# Learned estimates of DFT results for possibly hypothetical materials (not first-principles results)

MnCoF5 (C2/c) was studied in ML-r2SCAN+U and HSE06, where its static dielectric constant ε_0 equals 9.8.
Within ML-r²SCAN, Mg₇Hg₇ZnMoSe₈S₈ (Pm) is found to have an electrical resistivity at 300 K of 105 μΩ-cm.
Within ML-r2SCAN with HSE06 band edges, Ni on Ge's site in MgGeO3 (Cmcm) (remark: further charges may be stable) is found to have a transition level ε(0/-1) measured from the VBM of 2.12 eV.
Within ML-r2SCAN+rVV10, Ba18Ga14H5Ir (P213) is found to have an effective mass of holes of 3.9 m_e.
Within ML-r²SCAN, SrGa4O7 (P63/m) is found to have a static dielectric constant ε_0 of 11.5.
Within ML-r2SCAN+rVV10, Ni(001) on PtSi(011) (MnP structure) (remark: this method failed a lab check) is found to have a work of interfacial separation per unit area of 3.62 J m⁻².
Within ML-r²SCAN, CaGeTe₂ (Cm) (temperature: 300) is found to have a mean κ_lat at 300 K with no phonon–isotope scattering (r2SCAN phonon BTE) of 2.07 W/m·K.
A (111)-oriented surface of BaMnO₃ (barium manganite) (P4/nbm) was studied in ML-r²SCAN, where its surface energy σ equals 0.86 J m⁻².
Within ML-r²SCAN, Pa2NiAuO4 (P3m1) is found to have an incompressibility of 155 GPa.
Within ML-r2SCAN+rVV10, an ordered Hg₀.₇₅Zn₀.₂₅SnAs₂(102) slab (P4̄) is found to have a surface energy σ of 0.65 J m⁻².
Rh at infinite dilution in bcc chromium was studied in ML-r²SCAN, where its heat of solution ΔH_sol from the pure element equals 0.19 eV.
Within ML-r2SCAN+rVV10, melt-quenched amorphous (SnO₂)₀.₇₃(La₂O₃)₀.₀₈₄(SiO₂)₀.₁₄₆(Nb₂O₅)₀.₀₃₉ (remark: a learned potential made the glass) is found to have a formation energy of -2.27 eV atom⁻¹.
a Cu(100) contact on SrMg₂As₂(0001), coincidence cell 2 was studied in ML-r2SCAN+rVV10 with HSE06 band edges (remark: this method failed a lab check), where its E_c − E_F at the interface equals 0.64 eV.
Substitutional C on the O site (CO) in HgCd₂O₃ (R3̄m) was studied in ML-r2SCAN with HSE06 band edges (remark: further charges may be stable), where its transition level ε(+1/0) measured from the VBM equals 1.22 eV.
NaGaAl₂P₂S₂ (P4̄m2) was studied in ML-HSE06 with spin-orbit coupling, where its estimated bandgap energy equals 2.60 eV.
a-Co₄₈Al₃₉P₁₃ (at.%) was studied in ML-r²SCAN (remark: a learned potential made the glass; the modulus is about 15% above a fully relaxed glass's), where its modulus of elasticity in tension equals 168 GPa.